Properties predicted by machine learning for materials that may not exist.

## Gd$_{10}$S$_{19}$ (No. 86)
ML-r2SCAN and r2SCAN+rVV10 results
static k value: 19

## SrPr$_2$O$_4$ (No. 62)
ML-DFT (r2SCAN) results
static k value: 26

## Gd$_2$W$_2$SeO$_{12}$ (No. 6)
ML-DFT (r2SCAN) results
static k value: 8

## Li$_{40}$AlIn$_7$Te$_{21}$S$_3$ (No. 164)
ML-r2SCAN and r2SCAN+rVV10 results
static k value: 15

## Sr2SF2 (P-3m1)
ML-r2SCAN and r2SCAN+rVV10 results
static k value: 8

## Zn$_2$V$_2$O$_7$ (No. 12)
ML-DFT (r2SCAN) results
static k value: 24

## Sm$_8$Si$_4$O$_{14}$Te$_5$Se (No. 141)
ML-r2SCANh results
static k value: 18

## Ba$_2$Zr$_3$S$_8$ (No. 12)
ML-HSE06+D3 results
static k value: 20

## Ba2FeTaO6 (P21/c)
ML-r2SCAN+U and HSE06 results
static k value: 47

## Ge$_2$O$_3$Se (No. 5)
ML-hybrid DFT (HSE06) results
static k value: 6.5

## LaY$_3$In$_4$Te$_{12}$ (No. 67)
ML-r2SCAN and r2SCAN+rVV10 results
static k value: 17

## Rb$_4$SiHg$_2$GeTe$_8$ (No. 121)
ML-r2SCAN and r2SCAN+rVV10 results
static k value: 11

## Ruddlesden-Popper Ba$_3$Zr$_2$S$_7$ (No. 139)
ML-r2SCAN and r2SCAN+rVV10 results
static k value: 50

## K7RbW8O16F24 (Pm)
ML-r2SCAN and PBEsol+U results
static k value: 8

## Fr$_3$ScF$_6$ (No. 225)
ML-r2SCAN and HSE06 results
static k value: 9

## AgCdBeAlS$_4$ (No. 7)
ML-r2SCAN and r2SCAN+rVV10 results
static k value: 8

## LaAl$_3$(BO$_3$)$_4$ (No. 8)
ML-DFT (r2SCAN) results
static k value: 11

## Ga$_2$Hg$_2$GeTe$_3$ (No. 122)
ML-r2SCAN and r2SCAN+rVV10 results
static k value: 21

## Sm2WO6 (Pca21)
ML-DFT (PBEsol) results
static k value: 19

## NiSe$_2$O$_5$ (No. 60)
ML-r2SCAN+U and HSE06 results
static k value: 8

## SbSeF (No. 62)
ML-r2SCAN and r2SCAN+rVV10 results
static k value: 60

## Tl$_2$GaSbO$_7$ (No. 74)
ML-DFT (r2SCAN) results
static k value: 19

## WO$_2$Cl$_2$ (No. 26)
ML-r2SCAN and r2SCAN+rVV10 results
static k value: 8

## CuInVO$_5$ (No. 15)
ML-r2SCAN+U and HSE06 results
static k value: 13